Estimates, from a fitted model

# ML-estimated band gap [electron volts]; ML-estimated atomic volume [Å³ per atom]; ML-estimated heat of formation [eV atom⁻¹]
TlCu0.25Ag0.75Se2 | 0.85 27.1 -0.20
SrZnTeO | 2.62 23.0 -1.85
CdAg2GeSe4 | 1.42 25.8 -0.35
Y2GeF5 | 3.13 14.87 -3.67
Mn0.33Mg0.67GeN2 | 3.09 12.09 -0.65
KNdZnS3 | 3.13 25.3 -1.75
La2.82Sn0.18Te4 | 0.76 32.7 -1.75
Tb2Se0.7S0.3O2 | 3.36 17.28 -3.53
Ge0.34TePb0.66 | 0.40 31.4 -0.31
Bi0.1Ga1.9S3 | 2.72 21.9 -0.95
KP2N3O13 | 3.65 13.30 -1.03
Sc3CrI12 | 1.88 38.0 -1.19
K2Ge(GaS3)2 (P-3) | 3.21 25.2 -1.06
Se0.04Li0.96MgBi | 0.39 25.7 -0.53
Nd6Mg(GeSe7)2 | 1.87 25.1 -1.64
Sr6Sc3Ta3MnO20 | 2.51 12.86 -3.39